Neural-network predictions for known or invented materials (not calculations):

C2221 Y3TaO7(100) on P41212 TeO2(100) | ML-r2SCAN+rVV10 | shortest distance across the interface: 1.98 Å
R-3m Bi (01-12)/F-43m AlP (110) stack | ML-r2SCAN+rVV10 | shortest distance across the interface: 2.79 Å
P4/mmm SrNb4O6(001) on R-3m CuGaO2(01-12) | ML-r2SCAN+rVV10 | shortest distance across the interface: 2.11 Å
P6$_{2}$22 NbGe$_{2}$ (0001)/P4bm Ba$_{2}$TiSi$_{2}$O$_{8}$ (100) stack | ML-r2SCAN+rVV10 | shortest distance across the interface: 1.97 Å
C2/c Ta$_{6}$S (001)/Fm-3m LiBr (110) stack, fit 2 | ML-r2SCAN+rVV10 | shortest distance across the interface: 2.66 Å
Pm-3m LaMg (110)/P4/mmm NbIr (101) stack, fit 4 | ML-r2SCAN+rVV10 | shortest distance across the interface: 2.69 Å
P63/mmc PtSb(10-10) on F-43m CdS(110) | ML-r2SCAN+rVV10 | shortest distance across the interface: 2.56 Å
R-3m RbTbSe$_{2}$ (10-14)/Fd-3m Si (100) stack | ML-r2SCAN+rVV10 | shortest distance across the interface: 2.38 Å
F-43m GaSb(110) on Cmcm InPO4(011) | ML-r2SCAN+rVV10 | shortest distance across the interface: 1.91 Å
P6$_{3}$/mmc Ti$_{3}$SiC$_{2}$ (0001)/F-43m AlAs (110) stack, fit 2 | ML-r2SCAN+rVV10 | shortest distance across the interface: 2.54 Å
Pmmn Cu3Sn(021) on Fm-3m Cu(100) | ML-r2SCAN+rVV10 | shortest distance across the interface: 2.44 Å
C2/c BiVO$_{4}$ (110)/P6$_{3}$/mmc BN (0001) stack | ML-r2SCAN+rVV10 | shortest distance across the interface: 2.82 Å
Pnma Ca2Si(001) on Pnma Co2Si(001) | ML-r2SCAN+rVV10 | shortest distance across the interface: 2.30 Å
I4$_{1}$/a CaMoO$_{4}$ (001)/P-3m1 SrMg$_{2}$As$_{2}$ (10-11) stack, fit 2 | ML-r2SCAN+rVV10 | shortest distance across the interface: 2.04 Å
I41/amd WB(001) on F-43m BeS(111)B | ML-r2SCAN+rVV10 | shortest distance across the interface: 1.79 Å
I4$_{1}$md NbAs (001)/P6$_{3}$/mmc Er (0001) stack | ML-r2SCAN+rVV10 | shortest distance across the interface: 2.83 Å